## Ag7Ba16KO32Sc8 (I4/mmm)
ML-hybrid DFT (HSE06) results
estimated VBM–CBM gap: 3.29 eV

## Sc2SeTe3Tl2 (R-3m)
ML-r²SCAN+rVV10 results
effective mass of a hole (m*_h): 0.233 m0